Surrogate-model predictions for possibly hypothetical materials:

Formula, Symmetry, Theory, Remark, Highest zone-center phonon frequency [cm⁻¹]
monoclinic Ba3I3N, C2/m, ML-r²SCANh, without LO-TO splitting, 418
orthorhombic rubidium peroxide, Immm, ML-r²SCAN, without LO-TO splitting, 816
trigonal S6Se2SiW3, P3m1, ML-r²SCAN+rVV10, without LO-TO splitting, 513
willemite (zinc silicate), -, ML-r²SCAN, without LO-TO splitting, 983
triclinic Cu3Ga4O24P6, P-1, ML-r²SCAN+U, without LO-TO splitting, 1211
triclinic CsO8PtS2, P-1, ML-r²SCAN, without LO-TO splitting, 1271
orthorhombic Ag2GeS4Sr, I222, ML-r²SCAN, without LO-TO splitting, 384
orthorhombic O6RhSc3, Cmc21, ML-r²SCAN, without LO-TO splitting, 677
rhombohedral AlO6Si2Tl, R3, ML-r²SCANh, without LO-TO splitting, 1087
ScHfTaO6, P42nm, ML-HSE, without LO-TO splitting, 849
cubic AgAl5Te8, F-43m, ML-r²SCAN+rVV10, without LO-TO splitting, 323
monoclinic Al4O7Zn, C2/c, ML-r²SCAN, without LO-TO splitting, 937
monoclinic AlGeSi, C2/c, ML-r²SCAN, without LO-TO splitting, 447
monoclinic Sb2Te5, C2/c, ML-r²SCAN+rVV10, without LO-TO splitting, 174
monoclinic Fr4Ge5K6S15, P21, ML-r²SCAN+rVV10, without LO-TO splitting, 444
orthorhombic As4BaSe2, Imm2, ML-r²SCAN+rVV10, without LO-TO splitting, 275
MgZnMnO4, Imma, ML-r²SCAN+U, without LO-TO splitting, 690
monoclinic GeO6SnW, Cc, ML-r²SCANh, without LO-TO splitting, 917
SiCuAsO4, P-1, ML-r²SCANh, without LO-TO splitting, 1065
LiTlPaS3, Cmcm, ML-r²SCAN, without LO-TO splitting, 383
monoclinic BiCO, C2/m, ML-r²SCAN, without LO-TO splitting, 2422
monoclinic Al2O7Si2, P21/c, ML-r²SCAN, without LO-TO splitting, 1200
tetragonal Ag5Ir2La5Pd3, I4mm, ML-r²SCAN, without LO-TO splitting, 175
orthorhombic InO6PtTa, Cmce, ML-r²SCAN, without LO-TO splitting, 823